Properties predicted by machine learning (not calculations):

Formula  Theory  Remark  Estimated band gap energy by the Tauc method [eV]
amorphous 52.7Y2O3-47.3GeO2 (mol%)  ML-r2SCAN with HSE06's shift  a learned potential made the glass; this method failed a lab check  5.08
amorphous 93.3HfO2-2.6Sc2O3-4.1SiO2 (mol%)  ML-r2SCAN with HSE06's shift  a learned potential made the glass; this method failed a lab check  5.51
amorphous 51B2O3-26Lu2O3-14Al2O3-9Ta2O5 (mol%)  ML-r2SCAN with HSE06's shift  a learned potential made the glass; this method failed a lab check  5.48
amorphous Si59Al32B9 oxide  ML-r2SCAN with HSE06's shift  a learned potential made the glass; this method failed a lab check  6.71
amorphous 69.9SiO2-22.6CaO-7.5Y2O3 (mol%)  ML-r2SCAN with HSE06's shift  a learned potential made the glass; this method failed a lab check  6.59
amorphous 48TeO2-30SiO2-22PbO (mol%)  ML-r2SCAN with HSE06's shift  a learned potential made the glass; this method failed a lab check  3.79
amorphous Sb33As5Se62  ML-r2SCAN with HSE06's shift  a learned potential made the glass; this method failed a lab check  1.37
amorphous 72WO3-28SrO (mol%)  ML-r2SCAN with HSE06's shift  a learned potential made the glass; this method failed a lab check  4.42
amorphous 68.4BaO-17.6HfO2-10.4MgO-3.6Ta2O5 (mol%)  ML-r2SCAN with HSE06's shift  a learned potential made the glass; this method failed a lab check  4.50
amorphous 62SiO2-38ZrO2 (mol%)  ML-r2SCAN with HSE06's shift  a learned potential made the glass; this method failed a lab check  5.75
amorphous Zr0.55Si0.37La0.08O1.68N0.187  ML-r2SCAN with HSE06's shift  a learned potential made the glass; this method failed a lab check  4.48
amorphous Ta48La37Hf10Si5 oxide  ML-r2SCAN with HSE06's shift  a learned potential made the glass; this method failed a lab check  5.05
amorphous 54.5SiO2-14.5Al2O3-24.2TiO2-6.7B2O3 (mol%)  ML-r2SCAN with HSE06's shift  a learned potential made the glass; this method failed a lab check  4.57
amorphous 65.3HfO2-15.8GeO2-13.7TiO2-5.3Al2O3 (mol%)  ML-r2SCAN with HSE06's shift  a learned potential made the glass; this method failed a lab check  4.41
amorphous Ga21Ge23S48Se8  ML-r2SCAN with HSE06's shift  a learned potential made the glass; this method failed a lab check  1.65
amorphous Ge18Se71Te11  ML-r2SCAN with HSE06's shift  a learned potential made the glass; this method failed a lab check  1.44